Approximate values from a learned model for materials that may not exist:

When tantalum zinc cobalt telluride (Ta<sub>8</sub>Zn<sub>4</sub>Co<sub>7</sub>Te) (#127) is calculated with ML-r²SCAN, the resistivity times mean free path along best axis is 23.9 ×10⁻¹⁶ Ω m².